These calculated values have been blurred a little, so none is exact

## monoclinic HfO$_2$ (P2$_1$/c), Ta$_{Hf}$-Sr$_{Hf}$ complex
approximate HSE06 results
charge-state transition level (0/-) referenced to the VBM: 0.97 eV